# Properties predicted by machine learning for materials that may not exist

According to ML-r2SCAN+rVV10, Y5GeSe4 (I4/m) has an imaginary part of the dielectric function at 633 nm of 3.
According to ML-r2SCAN meta-GGA, Hg2La7Ga (P-4m2) has an imaginary part of the dielectric function at 633 nm of 24.
At the ML-r2SCAN+rVV10 level, Ca4ScY3Se8 (R-3m) shows an imaginary part of the dielectric function at 633 nm of 2.
According to ML-r2SCAN meta-GGA, Pd4SnSb3 (Imm2) has an imaginary part of the dielectric function at 633 nm of 17.
At the ML-r2SCAN meta-GGA level, Zr9Pb2Sn2C6 (P4mm) shows an imaginary part of the dielectric function at 633 nm of 17.
According to ML-r2SCAN meta-GGA, Sr2InN2 (I4/mmm) has an imaginary part of the dielectric function at 633 nm of 3.
According to ML-r2SCAN meta-GGA, Na2Sc3S6 (C2/m) has an imaginary part of the dielectric function at 633 nm of 0.
At the ML-r2SCAN meta-GGA level, TiLaNiPt (I-4m2) shows an imaginary part of the dielectric function at 633 nm of 21.
According to ML-r2SCAN meta-GGA, Rh4Ga3Sb (I4/mmm) has an imaginary part of the dielectric function at 633 nm of 16.
According to ML-r2SCAN meta-GGA, ThRh2In (P63/mmc) has an imaginary part of the dielectric function at 633 nm of 16.
At the ML-r2SCAN meta-GGA level, Fe2Pt7 (P-31m) shows an imaginary part of the dielectric function at 633 nm of 27.
According to ML-r2SCAN meta-GGA, Pu2N2Se (I4/mmm) has an imaginary part of the dielectric function at 633 nm of 7.
At the ML-r2SCAN meta-GGA level, Y2Mg7Zn4Ga5Rh6 (Im-3m) shows an imaginary part of the dielectric function at 633 nm of 14.
According to ML-r2SCAN meta-GGA, CaYPdPt (F-43m) has an imaginary part of the dielectric function at 633 nm of 12.
According to ML-r2SCAN meta-GGA, V5SiSb2 (I4/mcm) has an imaginary part of the dielectric function at 633 nm of 21.
According to ML-r2SCAN meta-GGA, Ti5Sn2Pt3 (R-3m) has an imaginary part of the dielectric function at 633 nm of 21.